At the ML-r2SCAN+rVV10 with HSE06 band edges level, a film of tetragonal WB(001) on corundum-type Mg4Nb2O9(0001) (remark: this method failed a lab check) shows an electron Schottky barrier of 2.1 eV.
At the ML-r2SCAN+rVV10 with HSE06 band edges level, P-62m Pt2Ge(10-10) on P-3m1 CaMg2N2(0001) (remark: this method failed a lab check) shows an electron Schottky barrier of 2.3 eV.
At the ML-r2SCAN+rVV10 with HSE06 band edges level, a film of monoclinic MoO2(010) on monoclinic Zn3Mo2O9(001) (remark: this method failed a lab check) shows an electron Schottky barrier of 2.0 eV.
According to ML-r2SCAN+rVV10 with HSE06 band edges, a film of tetragonal NbRu(101) on tetragonal WO3(001) (remark: this method failed a lab check) has an electron Schottky barrier of -0.9 eV.